Estimated by a model fitted to DFT

ML-r2SCAN+rVV10 gives the Im-3m W (110)/Pna2_1 ZnSiN2 (010) interface (remark: this method failed a lab check: work of separation) a work of separation W_sep of 2.9 J m-2. ML-r2SCAN+rVV10 gives the Pm-3m PdCu3 (100)/Im-3m Na (100) interface a work of separation W_sep of 1.5 J m-2. ML-r2SCAN+rVV10 gives the R-3m Bi4Se3 (0001)/Pnma Sn2S3 (001) interface (remark: this method failed a lab check: work of separation) a work of separation W_sep of 0.3 J m-2. ML-r2SCAN+rVV10 predicts that the P6_3/mmc Be (0001)/P6_3/mmc V2AlC (0001) interface has a work of separation W_sep of 4.8 J m-2. ML-r2SCAN+rVV10 gives the Cmcm La3TaO7 (110)/R-3m CuRhO2 (10-14) interface a work of separation W_sep of 1.7 J m-2. ML-r2SCAN+rVV10 gives the I4/mcm V5Si3 (110)/P-4m2 AlGaAs2 (100) [zincblende (110)] interface (remark: this method failed a lab check: work of separation) a work of separation W_sep of 2.6 J m-2. ML-r2SCAN+rVV10 gives the P6/mmm HfB2 (11-20)/Pnma SrZnO2 (100) interface (remark: this method failed a lab check: work of separation) a work of separation W_sep of 2.7 J m-2. ML-r2SCAN+rVV10 predicts that the P6_3/mmc Ru (0001)/F-43m BeS (111)A interface (remark: this method failed a lab check: work of separation) has a work of separation W_sep of 1.7 J m-2.